A fitted model's guesses

Calculations on cubic Pd2SrAs2 (space group #221) with ML-r²SCAN yield a ratio of absorption cross-section to particle volume for a small sphere suspended in water at wavelengths of 700 to 1350 nm of 7.76 μm²/μm³.